Surrogate-model predictions

Q: What does ML-estimated r2SCAN+rVV10 give for TaSb2 (10-1) grown on monoclinic MoO2 (010)?
A: The W_sep is 0.7 J m⁻².

Q: What does ML-estimated r2SCAN+rVV10 give for Al(111) on Ni2Si(101) (Co2Si structure) (remark: this method has passed no lab check, and failed one on pairs that react)?
A: The W_sep is 3.13 J m⁻².

Q: What does ML-estimated r2SCAN+rVV10 give for ScF3 (100) grown on PrOI (001)?
A: The W_sep is 0.35 J m⁻².

Task: estimate the ML-estimated r2SCAN+rVV10 result for Fe3Si (111) grown on KAuO2 (001) (remark: this method failed a lab check: work of separation).
Answer: W_sep 0.34 J m⁻²

Task: estimate the ML-estimated r2SCAN+rVV10 result for P4/mbm Ta3B2(111) on P63/mmc Tb(10-11).
Answer: W_sep 3.72 J m⁻²

Q: What does ML-estimated r2SCAN+rVV10 give for SiTe2 (10-10) grown on Dy2O2Te (101) (remark: this method failed a lab check: work of separation)?
A: The W_sep is 0.58 J m⁻².

Q: What does ML-estimated r2SCAN+rVV10 give for Sr3SnO (100) grown on NdMg2 (111)?
A: The W_sep is 1.42 J m⁻².

Task: estimate the ML-estimated r2SCAN+rVV10 result for Fm-3m Co(110) on R-3m KErS2(10-14) (remark: this method failed a lab check: work of separation).
Answer: W_sep 1.33 J m⁻²

Q: What does ML-estimated r2SCAN+rVV10 give for SrS (100) grown on Ag2SeO4 (001)?
A: The W_sep is 0.87 J m⁻².

Task: estimate the ML-estimated r2SCAN+rVV10 result for TiSb2 (112) grown on DyH2 (111).
Answer: W_sep 1.71 J m⁻²

Task: estimate the ML-estimated r2SCAN+rVV10 result for Sc5Si3 (0001) grown on NiSb (0001).
Answer: W_sep 3.35 J m⁻²

Q: What does ML-estimated r2SCAN+rVV10 give for Tc (10-10) grown on Pd7Se4 (100)?
A: The W_sep is 3.39 J m⁻².

Q: What does ML-estimated r2SCAN+rVV10 give for LaS (100) grown on AlAs (110) (remark: this method failed a lab check: work of separation)?
A: The W_sep is 0.93 J m⁻².

Task: estimate the ML-estimated r2SCAN+rVV10 result for Ca (111)/rhenium diboride-structured ReB2 (10−10) (remark: this method has passed no lab check, and failed one on pairs that react).
Answer: W_sep 2.9 J m⁻²

Task: estimate the ML-estimated r2SCAN+rVV10 result for Xe (110) grown on tetragonal HfO2 (101).
Answer: W_sep 0.2 J m⁻²

Q: What does ML-estimated r2SCAN+rVV10 give for TiSe2 (0001) grown on InSiTe3 (0001) (remark: this method failed a lab check: work of separation)?
A: The W_sep is 0.3 J m⁻².